Surrogate-model predictions

Compound & Space group & System & Method & Remark & Charge-state transition level (7+/5+) referenced to the VBM [eV] \\
\hline
monoclinic HfO2 & P2_1/c & P–Be complex (P_O–Be_i) & surrogate HSE06 & shallow levels aren't counted & 1.59 \\